Machine-learning estimates, not calculations

| Compound | Method | Remark | Result |
|---|---|---|---|
| P6/mmm BaAg5(11-21) on P63/mmc Cr2AlC(0001) | surrogate r2SCAN+rVV10 | - | separation work 2.58 J/m² |
| film of cubic YAg(100) on trigonal Ta<sub>2</sub>N(11-2-1) | surrogate r2SCAN+rVV10 | - | separation work 3.08 J/m² |
| Fm-3m CrN(100) on R-3 CaSnO3(01-12) | surrogate r2SCAN+rVV10 | - | separation work 1.9 J/m² |
| film of tetragonal Ta<sub>2</sub>Si(211) on hexagonal Ti<sub>2</sub>GaC(0001) | surrogate r2SCAN+rVV10 | - | separation work 4.52 J/m² |
| film of cubic NaCl(110) on orthorhombic HfGeTe<sub>4</sub>(010) | surrogate r2SCAN+rVV10 | - | separation work 0.23 J/m² |
| film of trigonal Tm<sub>2</sub>O<sub>2</sub>S(0001) on hexagonal ZnS(0001)B | surrogate r2SCAN+rVV10 | - | separation work 0.57 J/m² |
| film of monoclinic Ca<sub>3</sub>WO<sub>6</sub>(001) on tetragonal LaOF(100) | surrogate r2SCAN+rVV10 | - | separation work 1.11 J/m² |
| P3221 SiO2(01-11) on Pm-3m Ca3SnO(110) | surrogate r2SCAN+rVV10 | - | separation work 2.38 J/m² |
| Cu<sub>3</sub>Au(111)/β-gallia-structured Al<sub>2</sub>O<sub>3</sub>(100) | surrogate r2SCAN+rVV10 | this method failed a lab check: a work of adhesion's change between two substrates | ideal work of separation (W<sub>sep</sub>) 0.61 J/m² |
| film of rhombohedral Bi(0001) on hexagonal Ti<sub>3</sub>SiC<sub>2</sub>(0001) | surrogate r2SCAN+rVV10 | - | separation work 2.05 J/m² |
| P63/mmc Cr2AlC(0001) on Cmc21 Rb2S3(110) | surrogate r2SCAN+rVV10 | this method failed a lab check: work of separation | separation work 1.82 J/m² |
| Sc(0001)/quartz-structured SiO<sub>2</sub>(0001) | surrogate r2SCAN+rVV10 | this method failed a lab check: a work of adhesion's change between two substrates | ideal work of separation (W<sub>sep</sub>) 0.39 J/m² |
| film of tetragonal TaNi<sub>2</sub>(112) on orthorhombic BaSiO<sub>3</sub>(001) | surrogate r2SCAN+rVV10 | this method failed a lab check: work of separation | separation work 1.84 J/m² |
| film of trigonal Sb<sub>2</sub>Te(0001) on hexagonal CuS(0001) | surrogate r2SCAN+rVV10 | - | separation work 0.75 J/m² |
| P6/mmm YB2(10-10) on F-43m BAs(110) | surrogate r2SCAN+rVV10 | this method failed a lab check: work of separation | separation work 2.83 J/m² |
| film of trigonal HfS<sub>2</sub>(0001) on orthorhombic K<sub>2</sub>Se<sub>3</sub>(110) | surrogate r2SCAN+rVV10 | - | separation work 0.27 J/m² |